Estimates, from a fitted model

# ML-estimated highest phonon frequency [meV]; ML-estimated Debye θ [K]; ML-estimated Young's modulus E [GPa]
Hf2NbOs3 | 32.1 302 279
dipotassium hexachlorotungstate (K2WCl6) | 43.7 165 19.7
Ba2MgCrO6 | 95.2 444 158
CoHgO2 | 82.0 259 104
NiAl2Se4 (I-4, no. 82) | 50.4 233 54
CsSc7Ge8 | 37.1 346 117
Fe1.5Cr0.5O3 | 85.0 586 211
KCdC2 (P4/mmm, no. 123) | 219 218 35.0
Cs2Ge3Mg2Se14Zn5 | 42.6 204 42.8
NiCN | 233 512 178
CuH(SO4)2 | 287 339 49.7
Zn15As4P6 | 41.8 306 88
PMo2O8 | 139 414 90
Cs2Re3SO12 | 139 217 47.7
Na2Pd3S4 | 46.6 241 46.7
Na3As2B | 119 222 26.4
lithium tetrahydrogallate (LiGaH4) | 236 294 18.3
RbGdNi2S4 | 45.3 250 59
LaCr0.95In0.05Se3 | 32.7 260 91
BaZr(SiSe3)3 | 60.4 198 38.9
Rb4Zr3Cd2Mo6O28 | 119 277 52
CePtRu3Sb12 | 29.4 259 131
Ba2ZnSi2S7 | 75.2 269 52
Sr0.4Ca0.6O | 51.5 527 169
CaPrO3 | 76.8 422 150
Zn(BrO3)2 | 109 244 37.6
Li3BAs2 (C2/c, no. 15) | 115 303 46.2
CsAuO2 | 82.5 142 28.6
Sr1.9Ba0.1Fe0.74Ni0.25Te0.9O6 | 93.6 427 157
TiSbRu | 30.7 298 133
AlC2N2Na | 261 369 45.4
Ba3Ta2PtO9 | 102 361 186